At the ML-r2SCAN meta-GGA level, the Ta-Ti-Mo compound Ta14TiMo in #65 shows an ω_p of 6.00 eV.
At the ML-r2SCAN meta-GGA level, the Zn-Ni-Ga compound ZnNi12Ga3 in #123 shows an ω_p of 3.82 eV.